# Properties predicted by machine learning for materials that may not exist (not calculations)

Compound  Space group  Functional  Optical reflectivity at photon energies below E$_{g}$
Co$_{5}$O$_{7}$  Cm  ML-PBEsol+U  0.268
Li$_{8}$SbO$_{6}$  P$\bar{1}$  ML-r2SCAN and HSE06  0.081
laurionite-type barium hydroxychloride  -  ML-DFT (r2SCAN)  0.0676
titanyl sulfate (TiO(SO$_{4}$))  P4/n  ML-hybrid DFT (HSE06)  0.094
W$_{2}$PbCdF$_{12}$  P6$_{2}$22  ML-hybrid DFT (HSE06)  0.0487
HgSiF6  R-3  ML-r2SCAN and r2SCAN+rVV10  0.0452
Ti$_{3}$Ra$_{4}$O$_{10}$  P2$_{1}$/m  ML-DFT (r2SCAN)  0.116
SnCdSb$_{2}$  I$\bar{4}$2d  ML-r2SCAN and r2SCAN+rVV10  0.381